A fitted model's guesses for materials that may not exist (not simulated directly).

We ran ML-HSE06 on Cd3PI3 (P-3m1) and found that its predicted bandgap energy is 2.3 eV.

When a La₃Sn₇/gallium arsenide (110) stack is calculated with ML-r2SCAN with HSE06 band edges (remark: this method failed a lab check), the Schottky barrier height for electrons is 0.7 eV.

When Hf6IrGa2 (P-62m) is calculated with ML-r2SCAN, the room-temperature resistivity is 69 micro-ohm cm.

When Ba2Y2Bi2P (I4/mmm) is calculated with ML-r2SCAN+rVV10, the Drude plasma frequency is 2.2 eV.

We ran ML-r2SCAN+rVV10 on amorphous Ta–Ba–Al–O (20.3 at.% Ta, 6.6 at.% Ba, 6.3 at.% Al and 66.8 at.% O) (remark: a learned potential made the glass) and found that its elastic modulus is 78 GPa.

When the strontium germanate/lead titanate interface, (001) orientation, at the in-plane lattice constant of SrTiO₃ is calculated with an ML model of a dielectric-dependent hybrid+SOC (remark: this method failed a lab check), the electron barrier from SrGeO₃ into PbTiO₃ is 1.3 eV.

We ran an ML model of a learned potential on amorphous Si–Ta–Ti–O (28.9 at.% Si, 2.96 at.% Ta, 0.99 at.% Ti and 67.16 at.% O) and found that its specific mass is 2.6 g/cm³.

We ran ML-PBEsol+SOC on BaRh₂Ti₂ (I4/mmm, #139) and found that its room-temperature resistivity is 54 micro-ohm cm.

We ran ML-r2SCAN+rVV10 on NbP₂S₈(1 0 1) surface (Cmce, #64) and found that its surface energy σ is 0.2 J m-2.

We ran ML-r2SCAN on a Pt₃Te₄/α-Ga₂O₃(0001) stack and found that its interfacial energy is 1.4 J m-2.

We ran ML-HSE06 on AlF₆MgNa (P6₃22, #182) and found that its predicted bandgap energy is 9.5 eV.

When a H interstitial in AlN₂Sc (Pmc2₁, #26) is calculated with ML-r2SCAN with HSE06 band edges (remark: further charges may be stable), the charge-state transition level (+1/0) referenced to the VBM is 2.8 eV.

We ran ML-r2SCAN on Pd₃Sn₂Sr (P3m1, #156) and found that its Drude plasma frequency is 5.1 eV.

When C₂F₉Lu₅ (P1̄, #2) is calculated with ML-HSE06, the predicted bandgap energy is 2.9 eV.

We ran an ML model of a dielectric-dependent hybrid+SOC on the potassium tantalate/YLuO₃ interface, (001) orientation, at the in-plane lattice constant of NdScO₃ (remark: this method failed a lab check) and found that its electron barrier from KTaO₃ into YLuO₃ is 3.1 eV.

We ran ML-r2SCAN on C₂O₆Th(0 1 1) surface (P2₁/c, #14) and found that its VBM depth below vacuum is 7.4 eV.

When CuPS₃ (C2/m, #12) is calculated with ML-HSE06, the predicted bandgap energy is 1.7 eV.

When BiCsO₂(112̄0) surface (R3̄m, #166) (from the bulk band edges) is calculated with ML-r2SCAN+U, the VBM depth below vacuum is 3.6 eV.

When silica with an Au₃Fe overlayer is calculated with ML-r2SCAN (remark: a learned potential made the glass), the work of separation with slabs frozen at the interface geometry is 0.1 J m-2.

When a Cd-on-Ni substitution in Mg₆NaNiO₈ (I4/mmm, #139) is calculated with ML-HSE06 (remark: further charges may be stable), the charge-state transition level (+1/0) referenced to the VBM is 0.0 eV.

When BaBiTeO6 (P-31c) is calculated with ML-HSE06, the predicted bandgap energy is 0.2 eV.

When amorphous YNb (atomic ratio Y:Nb = 85:15) is calculated with ML-r2SCAN (remark: a learned potential made the glass), the gravimetric density is 4.9 g/cm³.

We ran ML-r2SCAN on Ge₃Hf₄Te₄Tl (P4̄2m, #111) and found that its K_0 is 46 GPa.

When C8H20Se2Si2 (P-1) is calculated with ML-r2SCAN+rVV10, the modulus of rigidity is 4.3 GPa.